# Estimates from a network trained on simulations for real and hypothetical materials (not calculations)

- BaPdTeO6 [P312]: ML-r2SCAN mean longitudinal polar phonon 40.9 meV
- Cd2ZnMoO6 [Pmn21]: ML-r2SCAN mean longitudinal polar phonon 54.3 meV
- LuBiV2O8 [I-4m2]: ML-r2SCAN mean longitudinal polar phonon 53.2 meV
- Ca2TiO4 [P4322]: ML-r2SCAN mean longitudinal polar phonon 76.0 meV
- GeSeS [Cmmm]: ML-r²SCAN+rVV10 and r²SCAN mean longitudinal polar phonon 35.5 meV
- NdGeSbO6 [P312]: ML-r2SCAN mean longitudinal polar phonon 62.7 meV
- Li4SrSb2 [R-3m]: ML-r2SCAN mean longitudinal polar phonon 25.3 meV
- double perovskite Sr2SmSbO6: ML-r2SCAN mean longitudinal polar phonon 59.6 meV
- MgNp2S4 [Pnnm]: ML-r2SCAN mean longitudinal polar phonon 32.9 meV
- BaCaNa2As2 [P-3m1]: ML-r2SCAN mean longitudinal polar phonon 19.5 meV
- KBa2IO6 [Fm-3m]: ML-r2SCAN mean longitudinal polar phonon 39.2 meV
- Sn3Hg6H10C6O17 [C2]: ML-r2SCAN mean longitudinal polar phonon 30.0 meV
- BaNb2N4 [Cc]: ML-r2SCAN mean longitudinal polar phonon 56.0 meV
- Ag2TeSeS2 [Cmc21]: ML-r²SCAN+rVV10 and r²SCAN mean longitudinal polar phonon 19.6 meV
- La2Ta2Ga3BiO14 [P31c]: ML-r2SCAN mean longitudinal polar phonon 59.2 meV
- C12H6O3 [P-1]: ML-r2SCAN mean longitudinal polar phonon 60.8 meV
- RaInNbO5 [C2/c]: ML-r2SCAN mean longitudinal polar phonon 58.7 meV
- Mn2Sn2AsP3 [C2]: ML-r2SCAN mean longitudinal polar phonon 34.9 meV
- Pr(OH)2Br [Pnma]: ML-r2SCAN mean longitudinal polar phonon 39.0 meV
- YSbO4 [Ibca]: ML-r2SCAN mean longitudinal polar phonon 66.5 meV
- MgSr2(AsO4)2 [P21/c]: ML-r2SCAN mean longitudinal polar phonon 46.3 meV
- Ra2SrAl2O6 [I4/mmm]: ML-r2SCAN mean longitudinal polar phonon 60.7 meV
- Y4N2Te2Se [P61]: ML-r2SCAN mean longitudinal polar phonon 37.2 meV
- Y7IrV8O32 [I-4]: ML-r2SCAN mean longitudinal polar phonon 56.1 meV